Predictions of a model fitted to DFT.

At the ML-r²SCAN level, CaCN2 in #122 shows a largest clamped film e31f of 1.14 C/m².